amorphous Te-doped Y2O3 (19 cation % Te); ML-r2SCAN+rVV10 (remark: a learned potential made the glass); Young modulus: 95 GPa
Li4Sr2MgSi2N6 (space group C2/m), Mg on Li's site, in the growth that favours it most; ML-r2SCAN with HSE06 band edges (remark: further charges may be stable); defect formation enthalpy with the Fermi energy at midgap: 0.40 eV
(010) Co2 Cu1 Fe3 Sc10 surface (space group Pca21, no. 29); ML-r2SCAN; workfunction: 3.03 eV
Ag1 Bi1 Ga3 Hf1 (space group Pm, no. 6); ML-r2SCAN; bulk modulus: 77 GPa